Estimates, from a fitted model

The ML-estimated bulk modulus K of Rh2C3 is usually quoted as 190 GPa.

Take the ML-estimated bulk modulus of Al0.3Cr0.7HO2 to be 113 GPa.

Cu11As3 datasheet
ML-estimated polycrystalline bulk modulus (typ.): 100 GPa

Working with Ta3C2? Remember its ML-estimated polycrystalline bulk modulus is 290 GPa.

<!-- As2SnO6 ML-estimated incompressibility: 48 GPa -->

As discussed, the ML-estimated bulk modulus K of AgK is 20.9 GPa.